Estimates for ideal, clean interfaces

With ML-r2SCAN+rVV10, we obtain for I4/mmm TaNi2(001) on top of P6222 niobium disilicide (10-10) a work of separation per unit area of 4.6 J/m^2.
With ML-r2SCAN+rVV10, we obtain for P6/mmm LaCu2(10-10) on Immm RbO(001) (remark: this method failed a lab check: work of separation) a work of separation per unit area of 0.5 J/m^2.
Calculations on Pm-3m VRh3(110) on top of Fd-3m LiGa(110) with ML-r2SCAN+rVV10 yield a work of separation per unit area of 3.4 J/m^2.
Calculations on P63/mmc titanium(0001) on top of Cc dicopper tin trisulfide (010) with ML-r2SCAN+rVV10 (remark: this method failed a lab check: work of separation) yield a work of separation per unit area of 3.5 J/m^2.
Calculations on Fm-3m Co2MnGe(100) on top of P63/mmc tantalum disulfide (0001) with ML-r2SCAN+rVV10 yield a work of separation per unit area of 2.2 J/m^2.
Calculations on P3112 V6C5(0001) on top of P-3m1 lanthanum oxide (0001) with ML-r2SCAN+rVV10 (remark: this method failed a lab check: work of separation) yield a work of separation per unit area of 1.8 J/m^2.
With ML-r2SCAN+rVV10, we obtain for Pm-3m PaIr3(100) on top of Fm-3m praseodymium dihydride (111) a work of separation per unit area of 3.5 J/m^2.
With ML-r2SCAN+rVV10, we obtain for P42/mnm chromium dioxide (100) on top of Pm-3m trinickel silicide (110) a work of separation per unit area of 2.5 J/m^2.
With ML-r2SCAN+rVV10, we obtain for Pbcn divanadium carbide (110) on top of Pm-3n Nb3Au(110) a work of separation per unit area of 5.5 J/m^2.
With ML-r2SCAN+rVV10, we obtain for Fm-3m strontium telluride (100) on top of P2/c magnesium tungstate (010) a work of separation per unit area of 0.8 J/m^2.
Calculations on strontium(111) deposited on baddeleyite-type hafnium oxide (111) with ML-r2SCAN+rVV10 (remark: this method failed a lab check: a work of adhesion's change between two substrates) yield an interface separation energy of 1 J/m^2.
Calculations on cerium(001) deposited on ZrO2-terminated barium zirconate (001) with ML-r2SCAN+rVV10 (remark: this method failed a lab check: a work of adhesion's change between two substrates) yield an interface separation energy of 1.6 J/m^2.